According to ML-r2SCAN meta-GGA, a ScRu contact to diamond(001) has an interface energy E<sub>int</sub> of 3.0 J m⁻². At the ML-r2SCAN meta-GGA level, rhombohedral Th<sub>2</sub>TiAlS<sub>3</sub>N<sub>3</sub> (01-12) in #146 shows a surface energy γ of 1.0 J m⁻².